Surrogate-model predictions

compound; symmetry; system; functional; remark; result
θ-Al2O3; C2/m; Be_Al-Fe_Al complex; ML-estimated HSE06; shallow levels aren't counted; transition level below conduction band (+2/+1) 6.53 eV
4H-SiC; P63mc; nearest-neighbor pair of nitrogen replacing a silicon atom and gallium in place of one carbon atom; ML-HSE06; shallow levels aren't counted; -1/-2 thermodynamic level below the CBM 0.05 eV
Hf0.5Zr0.5O2 in hafnia's polar orthorhombic form, with Hf and Zr in alternate (001) planes; -; substitutional Ti on the Hf site next to substitutional P on the Hf site; ML-predicted HSE06; shallow levels aren't counted; distance of the +2/+1 level below the conduction band 4.99 eV